Ga₂MoO₅ in P2/c, #13 / ML-r²SCAN+SOC / valence-band spin-splitting coefficient α: 0.0000 eV Å
As₁₂B₆S₃Te₁₀Zr₄ in R3̄m, #166 / ML-r²SCAN+rVV10 / intensity reflection coefficient at 650 nm: 41.0 %
Ce₂Na₃Se₆Y in C2/m, #12 / ML-hybrid DFT (HSE06) / estimated Eg (with SOC): 2.78 eV
tantalum zirconium silicon oxide glass (Ta₀.₈Zr₀.₁₄Si₀.₀₆O₂.₄) / ML-r²SCAN+rVV10 (remark: a learned potential made the glass) / bond length (mean): 1.966 Å
BiClCu₂O₄ in P2₁/m, #11 / ML-r²SCAN+U / F_vib(50 K): 56.8 meV/atom
MgCu(PO4)(OH) in P212121 / ML-hybrid DFT (HSE06) / estimated minimum vertical gap between the valence and conduction bands: 4.24 eV
Se-P glass (24 at.% P, balance Se) / ML-r²SCAN+rVV10 (remark: a learned potential made the glass) / bond length (mean): 2.310 Å
AsBaCaMgP in Cmc2₁, #36, at 300 K / ML-r²SCAN+rVV10 / CV per unit volume: 1.43 MJ/(m³ K)